Surrogate-model predictions

{"formula": "monoclinic HfO2", "sg": "P21/c", "case": "interstitial Cu next to interstitial N", "xc": "estimated HSE06", "complex binding energy (energy released on pairing) for (Cu_i–N_i)^+3 from Cu_i^+2 + N_i^+1 [eV]": -0.03}
{"formula": "4H-silicon carbide", "sg": "P63mc", "case": "S replacing Si adjacent to Mg replacing C (SSi–MgC)", "xc": "estimated HSE06", "complex binding energy (energy released on pairing) for neutral pair from neutral constituents [eV]": 4.74}